Surrogate-model predictions

{"compound": "Be(0001)/ZrC(110) (rock salt structure) stack", "method": "ML-estimated r2SCAN+rVV10", "remark": "this method has passed no lab check, and failed one on pairs that react", "work of separation [J/m²]": 3.93}
{"compound": "AgMg(110)/MoO2(010) (tugarinovite structure) stack", "method": "ML-estimated r2SCAN+rVV10", "remark": "this method has passed no lab check, and failed one on pairs that react", "work of separation [J/m²]": 1.87}
{"compound": "V2GaC(0001) deposited on CaPtF6(11-20)", "method": "ML-estimated r2SCAN+rVV10", "remark": "this method failed a lab check: work of separation", "work of separation [J/m²]": 5.13}
{"compound": "Pm-3m ScPt(110) on Pn-3m SiC2N4(110)", "method": "ML-estimated r2SCAN+rVV10", "remark": "this method failed a lab check: work of separation", "work of separation [J/m²]": 0.96}